These calculated values have been blurred a little, so none is exact.

If approximate r²SCAN+rVV10 with HSE06 band edges is used for hexagonal MoS2(0001) covered by monoclinic Te2O5(001), the resulting CBO (film relative to the substrate) is about -0.93 eV.
Next is cubic MgAl2O4(100) covered by tetragonal Cu2HgGeS4(001), where approximate r²SCAN+rVV10 with HSE06 band edges puts the CBO (film relative to the substrate) at -3.02 eV.
The CBO (film relative to the substrate) for P-3m1 Ge2Sb2Te5(0001) on P3121 Te(10-10), according to approximate r²SCAN+rVV10 with HSE06 band edges, is -0.10 eV.
Using approximate r²SCAN+rVV10 with HSE06 band edges, we find that the CBO (film relative to the substrate) for Fm-3m LaN(100) on R-3m Bi2Te2Se(0001) is 0.5 eV.
With the approximate r²SCAN+rVV10 with HSE06 band edges functional, the CBO (film relative to the substrate) for SiC(110) (F-43m) covered by rock-salt KI(110) works out to about 1.35 eV.
Q: What is the approximate r²SCAN+rVV10 with HSE06 band edges CBO (film relative to the substrate) for I4/mmm Ba4Sb2O(001) on R-3m Bi2Te2Se(0001)? A: about 2.33 eV.
Q: What is the approximate r²SCAN+rVV10 with HSE06 band edges CBO (film relative to the substrate) for cubic CdS(110) covered by hexagonal Ba4Ta2O9(10-10)? A: about 3.9 eV.
Evaluating the CBO (film relative to the substrate) for tetragonal BaTiO3(100) covered by monoclinic Ba2ZnO3(001) with approximate r²SCAN+rVV10 with HSE06 band edges gives about 0.52 eV.
Our approximate r²SCAN+rVV10 with HSE06 band edges estimate of the CBO (film relative to the substrate) for trigonal SiO2(10-10) covered by orthorhombic InGaN2(010) [wurtzite (10-10)] is about -2.9 eV.
The CBO (film relative to the substrate) that approximate r²SCAN+rVV10 with HSE06 band edges assigns to tetragonal InGaSb2(100) [zincblende (110)] covered by tetragonal CuGaSe2(110) is 0.33 eV.
For reference, the approximate r²SCAN+rVV10 with HSE06 band edges CBO (film relative to the substrate) for cubic C(110) covered by orthorhombic Sr3GeO(100) is about -2.92 eV.
For cubic CdSe(110) covered by orthorhombic PdP2O6(010), approximate r²SCAN+rVV10 with HSE06 band edges gives the CBO (film relative to the substrate) as about -0.01 eV.
Estimated CBO (film relative to the substrate) for tetragonal ZnGeAs2(100) covered by trigonal Te(10-10) (approximate r²SCAN+rVV10 with HSE06 band edges): about -0.51 eV.
Property: CBO (film relative to the substrate); system: Imma Zn2SnO4(100) [spinel (110)] on Pnma YF3(010); approximate r²SCAN+rVV10 with HSE06 band edges value: about -4.02 eV.
